{"formula": "R-3 Ba2BiSbO6(01-12) on P-4m2 InGaAs2(001) [zincblende (100)]", "xc": "ML-r2SCAN+rVV10", "remark": "this method failed a lab check", "work of separation [J/m²]": 0.9}
{"formula": "Pd2NiGa", "sg": "C222, orthorhombic", "xc": "ML-r²SCAN", "formation energy [eV per atom]": -0.4}